Estimates, from a fitted model

Columns: ML-estimated elastic stiffness constant C11 [GPa]; ML-estimated melting temperature [K]; ML-estimated highest phonon frequency [cm^-1]; ML-estimated Debye temperature [kelvin]; ML-estimated enthalpy of formation [eV per atom]
Cu1.76Na0.2S = 110 1209 340 260 -0.36
ClO0.25Te0.75Tm = 79 1373 434 180 -2.4
RbFeBr3 = 28.4 789 224 140 -1.3
Co0.98Ba0.01Ca0.0085Sr0.0015CO3 = 246 1305 1451 540 -1.5
Ta0.08Al0.88Ni2.9488Rh0.0912 = 242 1539 345 460 -0.41
Fe0.34Ni0.66 = 245 1659 282 450 -0.08
Sc15C19 = 280 2173 1061 690 -0.56
Cs0.15Na0.85 = 6.9 362 162 110 0.02
VSbPt = 187 1448 227 240 -0.45
Sr0.75Ni0.25Al2O4 = 189 2017 968 550 -3.3
Sr3Nb2ZnO9 = 238 1968 823 400 -3.0
Zr0.2Hf0.8 = 165 2168 137 230 -0.06
Sc0.02Ti0.98 = 164 1841 228 410 -0.03
NbMoAs = 336 2141 308 390 -0.50
CsRbF2 (Fm-3m, no. 225) = 52 971 170 200 -2.9
Mn3Ga2(SiO4)3 = 292 1711 1000 630 -2.7
Br0.02F0.98 = 8.5 114 1075 160 -0.30
Rb3AgCr2O8 = 50 944 940 220 -1.8
Nb3.3Pt0.7 = 313 2126 267 330 -0.28
EuTi0.96Nb0.04O3 = 321 2189 586 530 -3.5
Os3Ge (P-6m2, no. 187) = 478 2155 228 320 0.14
GeB2 (P63/mmc, no. 194) = 324 1461 960 690 0.02
CuIF = 49.3 687 346 180 -0.9
NbAl5Pt4 = 290 1818 372 320 -0.9
Sm4InAsS10 = 103 1451 395 280 -1.7
Mn0.9Zn0.1Se = 71 1485 229 220 -0.8
SbB2 = 229 1525 1048 460 0.12
Cr0.99Ni0.01 = 347 2112 303 620 0.06
MnNbTi = 232 1714 331 370 -0.13
Hf2MgNi = 148 1378 293 250 -0.26
Pt6.72Ni0.28Pd = 322 1799 211 250 0.01
Im-3m Ti0.04Mo0.96 = 446 2714 289 450 -0.03